Formula, Symmetry, Case, Functional, Remark, Result
ScHfNiRu, F-43m, "hafnium hopping between interstitial positions, path: the easiest", ML-r²SCAN on a learned potential's paths, -, diffusion barrier 0.7 eV
Sr6V3In7Se2O27, C2/m, -, ML-r2SCAN meta-GGA, -, predicted Eg 2.2 eV
LiCuI2, I-42d, T/K = 300, ML-r²SCAN+rVV10, -, κL (isotopically pure) 1.7 W/(m K)
Mn4Ni6Ge5, P21/m, -, ML-TASK, -, predicted Eg 0.0 eV
HgCd2Se3, Cc, -, ML-r²SCAN+rVV10, -, predicted Eg 0.4 eV
Nb2AuN (010), Cmcm, -, ML-r2SCAN meta-GGA, -, work function Φ 5.0 eV
amorphous Sc70Hf25W5 oxide, -, -, ML-r²SCAN+rVV10, a learned potential made the glass, elastic modulus (E) 135 GPa
ordered K1.5Li1.5P, P3m1, Ba_{K} defect, "an ML model of the study of a defect (r²SCAN, against HSE06's band edges)", further charges may be stable, E_f(defect) at EF = (EV + EC)/2 for the most favorable chemical potentials 0.0 eV
Pm2Ni3CoGe4, Cmmm, -, ML-r2SCAN meta-GGA, 4f levels left out, predicted Eg 0.0 eV
Te0.55Nb0.29Al0.16O2.065 glass, -, -, ML-r²SCAN+rVV10, a learned potential made the glass, per-atom formation energy -2.0 eV per atom
Ta0.11Si0.28B0.61 glass, -, -, ML-r2SCAN meta-GGA, a learned potential made the glass; the modulus is about 15% above a fully relaxed glass's, elastic modulus (E) 168 GPa
"tetragonal Si3Ge(110) [diamond structure (100)] with an orthorhombic LaScO3(100) overlayer, fit 2", -, -, ML-r²SCAN+rVV10 with HSE06 band edges, -, VBM of LaScO3 relative to Si3Ge -3.7 eV
Al0.49N0.12F0.39 glass (ρ = 2.288 g/cm³), -, -, ML-r2SCAN meta-GGA, a learned potential made the glass, total dielectric constant (electronic + ionic) 9
glassy Co0.68Ti0.18Ta0.14, -, -, ML-r2SCAN meta-GGA, a learned potential made the glass, per-atom formation energy 0.0 eV per atom
TlLiHfTe3, R3m, temperature: 300, ML-r2SCAN meta-GGA, -, "directionally averaged lattice thermal conductivity κl at 300 K for a monoisotopic composition (Peierls–Boltzmann equation, r2SCAN) 0.8 W/(m K)"
In0.125Ga0.875As0.6875Sb0.3125/In0.0625Al0.4375Ga0.5As on Si0.75Ge0.25(001), -, -, ML-HSE06 + SOC, this method failed a lab check, VBM of In0.125Ga0.875As0.6875Sb0.3125 relative to In0.0625Al0.4375Ga0.5As 0.7 eV